Estimates, from a fitted model

Columns: ML-estimated enthalpy of formation [eV/at.]; ML-estimated Debye temperature θ_D [K]; ML-estimated mean atomic volume [Å³]
CrRhTe: -0.36, 238, 18.25
Ni₃Ca₆P₈O₂₉: -2.77, 526, 11.83
CaHgO2 (R-3m): -1.95, 228, 16.69
cesium molybdenum bromide Cs₂MoBr₆: -1.39, 117, 34.0
LiTa4CoO12: -2.81, 445, 11.25
H₈O₈PbSe: -0.99, 255, 10.54
iridium arsenide IrAs (#62): -0.33, 288, 15.71
LaS₂C (#14): -1.39, 285, 21.0
yttrium samarium cobalt oxide Y₀.₈Sm₀.₂CoO₂.₉₈₂: -2.65, 545, 10.46
Ge₃H₂NiSe₅: -0.25, 198, 21.2
BaHf2: 0.06, 148, 31.5
Cs₃HBr₄: -1.74, 123, 37.1
potassium europium gold oxide KEu₆AuO₁₁: -2.92, 334, 14.80
Ca3MoO6: -2.94, 505, 12.91
YCo: -0.17, 292, 20.0
Ce₂Rh₁₇ intermetallic: -0.25, 361, 15.28